Estimates for ideal, clean interfaces

{"compound": "cubic NbO(100)/bct In(101)", "method": "ML-r2SCAN+rVV10", "work of separation [J/m²]": 2.28}
{"compound": "hexagonal K₃As(10-10)/rhombohedral InF₃(01-12)", "method": "ML-r2SCAN+rVV10", "work of separation [J/m²]": 1.33}
{"compound": "rhombohedral LiPb(10-11)/cubic SrF₂(111)", "method": "ML-r2SCAN+rVV10", "remark": "this method failed a lab check: work of separation", "work of separation [J/m²]": 0.72}
{"compound": "trigonal SrMg₂Sb₂(10-11)/β-TeO₃(0001)", "method": "ML-r2SCAN+rVV10", "work of separation [J/m²]": 3.43}